Machine-learning estimates, not calculations

[ML-estimated HSE06] 4H-SiC, Pt on Si's site next to Ti on Si's site: energy gain upon Pt_Si(+1) + Ti_Si(0) → Pt_Si–Ti_Si(+1) = 0.12 eV
[ML-predicted HSE06] α-Al2O3 (space group R-3c), complex of Li on the Al site and Nb replacing an Al atom: fixed-charge binding energy for Li_Al(-1) + Nb_Al(+2) → Li_Al–Nb_Al(+1) = 1.38 eV